# Values estimated by a neural network for known or invented materials

With ML-PBEsol, we obtain for a (010) slab of orthorhombic Na$_7$Se$_2$(VSe$_4$) (#33) an ionization potential of 4.05 eV.

Calculations on Pm-3m LaCd(100) on P4/nmm SrHCl(001) with ML-r2SCAN+rVV10 with HSE06 band edges (remark: this method failed a lab check) yield an electron barrier of 0.56 eV.

Calculations on AlAs0.125Sb0.875/In0.9375Ga0.0625P on InAs(110) with ML-HSE06 + spin-orbit coupling (remark: this method failed a lab check) yield an electron barrier from the first layer into the second of -1.07 eV.

Calculations on Co2F5 (C2/c) with ML-HSE06 yield an electronic permittivity of 3.23.

With an ML model of the study of adsorption in HSE06 (starting from r2SCAN's structures), we obtain for a (0001) slab of hexagonal Ga$_2$S (digallium monosulfide) (#189) an adsorption energy of C by HSE06 of 4.28 eV.

Calculations on the Na$_{0.5}$Ag$_{0.5}$NbO$_3$/YSc$_{0.5}$In$_{0.5}$O$_3$ heterojunction (substrate: SrTiO$_3$(001)) with an ML model of a dielectric-dependent hybrid + spin-orbit coupling (remark: this method failed a lab check) yield a hole barrier from the first layer into the second of 0.87 eV.

With an ML model of the study of adsorption in HSE06 (starting from r2SCAN's structures), we obtain for the (010) surface of Ba2NpO5 (Imm2) an adsorption energy of H by HSE06 of -0.57 eV.

Calculations on the V$_{\mathrm{Sr}}$ defect in monoclinic Sr$_3$B$_2$O$_6$ (#15) (Δμ at the growth limit of lowest defect ΔH$_f$) with ML-r2SCAN with HSE06 band edges (remark: further charges may be stable) yield a formation energy with Fermi level in mid gap of 0.26 eV.

Calculations on Sn in Al at 550 K with ML-r2SCAN yield a free energy of segregation to grain boundaries of -0.67 eV.

Calculations on TcAl (P4/nmm) with ML-PBEsol yield a resistivity at 300 K of 23.1 μΩ cm.

Calculations on monoclinic HgBe$_4$Te$_2$Se$_2$ (#11) (T/K = 300) with ML-r2SCAN yield an isotopically pure lattice thermal conductivity of 5.1 W/(m K).

With ML-r2SCAN with HSE06 band edges, we obtain for Cu on P's site in Cu6Hg3P4S12 (R3) (in the growth that favours it most) (remark: further charges may be stable) a formation energy with Fermi level in mid gap of 0.97 eV.

With ML-PBEsol, we obtain for cubic Co$_2$IrGa (#225) a resistivity at 300 K of 15.0 μΩ cm.

Calculations on a-Zr-Ta-Ti-Si-O (cation ratio Zr:Ta:Ti:Si = 39:33:20:8) with ML-r2SCAN (remark: a learned potential made the glass) yield a static dielectric constant of 20.0.

Calculations on Sc on top of β-Ga$_2$O$_3$(100) with ML-r2SCAN yield an interface energy of -6.83 J/m².

Calculations on a-Si-Ba-Al-O (cation ratio Si:Ba:Al = 48:34:18) with ML-HSE06 (remark: a learned potential made the glass) yield an estimated gap with tail states of 5.32 eV.

Calculations on LiCa2Si (P21/m) with ML-r2SCAN, from the Fermi surface yield a mean plasma frequency of 1.69 eV.

With ML-r2SCAN, we obtain for a (112) slab of orthorhombic HfMo$_2$O$_8$ (hafnium molybdate) (#31) an ionization potential of 8.34 eV.

With ML-DD-RSH-CAM, we obtain for Ag vacancy in AgScHfO4 (P1) (remark: further charges may be stable) a transition level above valence band (0/-1) of 1.12 eV.

Calculations on amorphous tin-germanium-selenium (32 at.% Sn, 10 at.% Ge and 58 at.% Se) with ML-r2SCAN with HSE06's shift (remark: a learned potential made the glass; this method failed a lab check) yield an estimated Tauc gap of 1.14 eV.

With ML-r2SCAN+rVV10 with HSE06 band edges, we obtain for the F$_{\mathrm{Se}}$ defect in triclinic Fe$_2$ScSe$_4$ (#2) (Δμ at the growth limit of lowest defect ΔH$_f$) (remark: further charges may be stable) a formation energy with Fermi level in mid gap of 1.30 eV.

Calculations on the In$_{0.625}$Ga$_{0.375}$As$_{0.25}$P$_{0.75}$/In$_{0.25}$Al$_{0.375}$Ga$_{0.375}$P heterojunction (substrate: AlP(001)) with ML-HSE06 + spin-orbit coupling (remark: this method failed a lab check) yield an electron barrier from the first layer into the second of 0.10 eV.

Calculations on monoclinic Mn$_2$Ti$_6$O$_{11}$N$_2$ (#8) with ML-r2SCAN yield a hole mass of 11.1 m_e.

Calculations on a (001) slab of triclinic Mg$_2$AlAsN$_4$ (#1) with ML-r2SCAN+rVV10 yield a surface energy of 1.95 J/m2.